These calculated values have been blurred a little, so none is exact

We ran approximate HSE06 on carbon in place of one oxygen atom next to a Sn_Hf substitution in monoclinic HfO2 and found that its location of ε(+4/+2) above the valence band edge is 2.08 eV.
When an extra, interstitial C atom in 4H-SiC is calculated with approximate HSE06, the E(-1/-2) − E_VBM is 2.54 eV.
We ran approximate HSE06 on the N-on-O substitution and Si on the Hf sublattice on neighbouring sites in hafnon, HfSiO4 and found that its position of the -2/-3 level above the VBM is 6.38 eV.
When the nearest-neighbour pair of the Sc_Al substitutional defect and a vacancy on the Al sublattice in wurtzite AlN (P63mc) is calculated with approximate HSE06 (remark: Sc_Al–v_Al can rearrange into a lower defect), the location of ε(-2/-3) above the valence band edge is 2.18 eV.
We ran approximate HSE06 on Si on the In sublattice with a vacancy on the In sublattice as its nearest neighbour in zinc-blende InP (remark: Si_In–v_In(+1) can rearrange into a lower defect; the host may rearrange around Si_In–v_In(+1); Si_In–v_In can rearrange into a lower defect) and found that its transition level for +1/0 relative to the VBM is -0.33 eV.
When the N_O-Si_In pair in bixbyite In2O3 is calculated with approximate HSE06, the ε(+4/+3) above the valence band maximum is 1.83 eV.
When the nearest-neighbour configuration of an interstitial H atom and H at an interstitial site in θ-Al2O3 (C2/m) is calculated with approximate HSE06, the transition level above valence band (0/-2) is 5.29 eV.
We ran approximate HSE06 on a complex of nitrogen in place of one oxygen atom and a vacancy on the zinc site in wurtzite ZnO (P63mc) (remark: N_O–v_Zn can rearrange into a lower defect) and found that its transition level above valence band (+1/-2) is 1.6 eV.
When Ge substituting for Ga next to Li on the Ga site in wurtzite GaN is calculated with approximate HSE06, the transition level above valence band (+1/0) is -0.1 eV.
When gallium in place of one hafnium atom paired with a magnesium atom occupying a hafnium site in HfZrO4 (Pc) (an ordered alloy) is calculated with approximate HSE06 (remark: some electrons of Ga_Hf–Mg_Hf(-5) may be the host's own; Ga_Hf–Mg_Hf(-5) may not be converged; the host may rearrange around Ga_Hf–Mg_Hf(-5)), the thermodynamic -3/-5 level above the valence band is 5.87 eV.
We ran approximate HSE06 on a single Li atom replacing Ga in the first coordination shell of one Fe atom in place of a host Ga atom in monoclinic Ga2O3 and found that its transition level above valence band (-1/-2) is 1.53 eV.